Estimated by a model fitted to DFT

[estimated r2SCAN] CdTe (space group F-43m), Ge hopping via vacancies, zinc-blende, on Cd's site, paired with a vacancy of Cd, charge -2: migration barrier = 1.49 eV
[ML-HSE06] tetragonal SrTiO3, diffusing W interstitials in charge state +4: migration barrier = 2.99 eV
[ML-r2SCAN] germanium, Ti on Ge moving with a neighbouring V_Ge with charge 0: rate-limiting migration barrier = 1.19 eV
[estimated r2SCAN] YF3 (space group Pnma), Co migration by the interstitial mechanism, orthorhombic, charge +3: migration enthalpy = 2.07 eV
[surrogate r2SCAN] HfO2 (space group Pca21), Cr interstitial carrying total charge +1, polar orthorhombic: hopping barrier for long-range diffusion = 2.58 eV
[surrogate r2SCAN] zirconia (space group P42/nmc, #137), diffusion of interstitial vanadium, tetragonal, q = +3: migration barrier = 2.35 eV
[ML-estimated HSE06] La2O3 (space group P-3m1), As migration by the interstitial mechanism, hexagonal, charge +5: rate-limiting migration barrier = 1.6 eV
[ML-estimated r2SCAN] rhombohedral LaAlO3, interstitially diffusing Ta with charge +5: migration enthalpy = 3.16 eV
[estimated r2SCAN] Sc2O3, -1 state of Br on interstitial sites, bixbyite: long-range migration barrier = 1.71 eV
[estimated HSE06] zinc-blende GaAs, Cd on interstitial sites in charge state +2: migration barrier = 0.6 eV
[ML-r2SCAN] zinc-blende ZnSe, Zn-site Mn with an adjacent Zn vacancy with charge -2: migration barrier = 1.38 eV
[estimated r2SCAN] zinc-blende BAs, vacancy-mediated Cd_B (V_B partner) carrying total charge +2: migration barrier = 3.47 eV
[estimated HSE06] GaP (space group F-43m), Sr migration by the interstitial mechanism, zinc-blende, charge +2: hopping barrier for long-range diffusion = 1.51 eV
[ML-predicted HSE06] SnO2 (space group P42/mnm), Ge_Sn + V_Sn complex in the -4 charge state, rutile: energy barrier for diffusion (excluding formation) = 2.32 eV
[ML-predicted r2SCAN] orthorhombic NiSi, substitutional C on the Ni sublattice diffusing with a Ni vacancy: migration barrier = 2.38 eV
[surrogate r2SCAN] Si3N4, Au interstitial, q = 0, β-phase: diffusion barrier = 0.23 eV
[ML-r2SCAN] zinc-blende AlAs, Si_int in charge state 0: diffusion barrier = 0.97 eV
[estimated HSE06] MoS2, -1 state of the Cl interstitial, bulk 2H: energy barrier for diffusion (excluding formation) = 0.86 eV
[ML-estimated HSE06] MgO (space group Fm-3m), Re hopping via vacancies, rock-salt, on Mg's site, paired with a vacancy of Mg, charge +3: activation energy for migration = 3.52 eV
[ML-r2SCAN] BeO, Pd interstitial with charge 0, wurtzite: diffusion barrier = 0.57 eV
[estimated HSE06] ZnO, Fe interstitial in charge state +1, wurtzite: hopping barrier for long-range diffusion = 0.47 eV
[ML-predicted r2SCAN] In2O3, diffusing Y interstitials [+3], bixbyite: hopping barrier for long-range diffusion = 1.55 eV
[ML-r2SCAN] ZnTe (space group F-43m), S migration by the vacancy mechanism, zinc-blende, on Te's site, paired with a vacancy of Te, charge -2: diffusion barrier = 2.21 eV
[ML-r2SCAN] Y3Al5O12 (space group Ia-3d), migration of interstitial nitrogen, garnet, charge +1: energy barrier for diffusion (excluding formation) = 1.25 eV
[estimated r2SCAN] zinc-blende ZnS, N(S) diffusing via V(S) in the +1 charge state: migration enthalpy = 2.05 eV
[ML-predicted r²SCAN] SnO (space group P4/nmm), vanadium migration by the interstitial mechanism, tetragonal, charge +1: migration barrier = 0.89 eV
[estimated r2SCAN] Si2N2O, Mn in interstitial configuration in the +1 charge state, orthorhombic: migration energy = 0.37 eV
[surrogate HSE06] InP, H_i(-1), zinc-blende: rate-limiting migration barrier = 1.11 eV
[ML-r2SCAN] rock-salt TiN, Ca on the Ti site paired with a Ti vacancy: long-range migration barrier = 3.73 eV
[surrogate r2SCAN] Co, Lu_Co-V_Co pair, hcp: migration barrier = 1.33 eV
[ML-estimated r2SCAN] Al2O3 (space group C2/m), I migration by the vacancy mechanism, θ-phase, on O's site, paired with a vacancy of O, charge +3: activation energy for migration = 2.73 eV
[ML-r2SCAN] hafnon, HfSiO4, -2 state of substitutional S on the O sublattice diffusing with a O vacancy: activation energy for migration = 4.43 eV